Neural-network predictions for materials that may not exist.

With ML-DFT (r2SCAN), we obtain for ScRh3Ni (Pm-3m) a resistivity at 300 K of 18 μΩ cm.
Calculations on Nd6S5 (C2/m) with ML-DFT (r2SCAN) yield a resistivity at 300 K of 52 μΩ cm.
With ML-DFT (PBEsol), we obtain for Mn2Co7SiN10 (Imm2) a resistivity at 300 K of 55 μΩ cm.
With ML-DFT (PBEsol), we obtain for Sc2FeAg (P4/mmm) a resistivity at 300 K of 20 μΩ cm.
With ML-DFT (r2SCAN), we obtain for SmAu2Al3 (P6/mmm) a resistivity at 300 K of 16 μΩ cm.
Calculations on CaRhPtAl5 (P4/n) with ML-DFT (PBEsol) yield a resistivity at 300 K of 17 μΩ cm.
With ML-DFT (r2SCAN), we obtain for LaYGe2 (Pmc2_1) a resistivity at 300 K of 50 μΩ cm.
Calculations on AgBi3 (R-3m) with ML-DFT (PBEsol) yield a resistivity at 300 K of 24 μΩ cm.
Calculations on Rh2GaHg (F-43m) with ML-PBEsol + SOC yield a resistivity at 300 K of 10 μΩ cm.
With ML-DFT (PBEsol), we obtain for In2AsCr (P4/mmm) a resistivity at 300 K of 37 μΩ cm.
Calculations on Sr2LaZr5Ga3Sb6Rh10 (Cmcm) with ML-DFT (r2SCAN) yield a resistivity at 300 K of 72 μΩ cm.
With ML-DFT (PBEsol), we obtain for YMg3Pd2 (P3_112) a resistivity at 300 K of 27 μΩ cm.
With ML-DFT (PBEsol), we obtain for WC (P-6m2) a resistivity at 300 K of 12 μΩ cm.
Calculations on YbCoSnH2 (P6_3/mmc) with ML-DFT (r2SCAN) yield a resistivity at 300 K of 32 μΩ cm.
With ML-DFT (r2SCAN), we obtain for TiNi24Ge5 (P2_1/m) a resistivity at 300 K of 37 μΩ cm.
Calculations on TiHfN2 (P4/mmm) with ML-DFT (PBEsol) yield a resistivity at 300 K of 16 μΩ cm.
With ML-PBEsol + SOC, we obtain for ZrZnSn (Pmmn) a resistivity at 300 K of 26 μΩ cm.
Calculations on Zr2SnC (P6_3/mmc) with ML-PBEsol + SOC yield a resistivity at 300 K of 16 μΩ cm.
With ML-DFT (r2SCAN), we obtain for Sc6Al16Pd2Ru9Rh3 (Cm) a resistivity at 300 K of 35 μΩ cm.
Calculations on Li2Zr5Ge7 (C2/m) with ML-DFT (r2SCAN) yield a resistivity at 300 K of 69 μΩ cm.
Calculations on A15 V3Al with ML-DFT (r2SCAN) yield a resistivity at 300 K of 128 μΩ cm.
Calculations on NaEr4Ge4 (Pnma) with ML-DFT (PBEsol) yield a resistivity at 300 K of 124 μΩ cm.
Calculations on CaMg4Zn2 (I4/mmm) with ML-DFT (r2SCAN) yield a resistivity at 300 K of 12 μΩ cm.
With ML-PBEsol + SOC, we obtain for ScSb (Fm-3m) a resistivity at 300 K of 17 μΩ cm.
Calculations on Gd3Ni6Al2 (Im-3m) with ML-DFT (PBEsol) yield a resistivity at 300 K of 75 μΩ cm.
Calculations on Mn3Ni2 (P6_3/mmc) with ML-DFT (r2SCAN) yield a resistivity at 300 K of 31 μΩ cm.
Calculations on CaRh (Pm-3m) with ML-DFT (PBEsol) yield a resistivity at 300 K of 7 μΩ cm.
With ML-DFT (r2SCAN), we obtain for Zr3Os3AlSi2 (P-62m) a resistivity at 300 K of 49 μΩ cm.
Calculations on ScIrSi (Pnma) with ML-DFT (r2SCAN) yield a resistivity at 300 K of 62 μΩ cm.
With ML-DFT (r2SCAN), we obtain for Mn2Ru (Fd-3m) a resistivity at 300 K of 85 μΩ cm.
Calculations on B2ZrSn (Fm-3m) with ML-DFT (r2SCAN) yield a resistivity at 300 K of 14 μΩ cm.
Calculations on Al3Ge3Ru4 (P321) with ML-DFT (PBEsol) yield a resistivity at 300 K of 70 μΩ cm.